# Output of a DFT surrogate for materials that may not exist

ML-r2SCAN+rVV10 gives C2/m Ni3Sn4(001) on I41/a BaAu2O4(100) a shortest distance across of 1.83 Å. ML-r2SCAN+rVV10 predicts that cubic NaBr(100)/orthorhombic Sr2PdO3(001) has a shortest distance across of 2.40 Å. ML-r2SCAN+rVV10 predicts that tetragonal WB(001)/hexagonal Li3P(0001) has a shortest distance across of 2.10 Å. ML-r2SCAN+rVV10 gives Fm-3m TbAs(100) on Cmcm ZrSi2(010) a shortest distance across of 2.68 Å.